A fitted model's guesses for materials that may not exist:

Formula  Method  Remark  Estimated Tauc gap [eV]
amorphous Zr53Hf47 oxynitride with 8% N  ML-r2SCAN with HSE06's shift  a learned potential made the glass; this method failed a lab check  4.19